1. KGaSi3BAs5 (P-1), neutral B vacancy, B-rich: ML-r²SCAN+rVV10 formation energy 2.09 eV
2. monoclinic GaAlSe₃ (Cc, no. 9), neutral selenium vacancy (V_Se), Se-rich: ML-r2SCAN formation energy 1.89 eV
3. monoclinic Pb₅Bi₄ (C2/m, no. 12), neutral lead vacancy (V_Pb), Pb-rich: ML-r2SCAN formation energy 0.51 eV
4. TiCuGe (I4/mmm), neutral Ge vacancy, Ge-rich: ML-r2SCAN formation energy 2.69 eV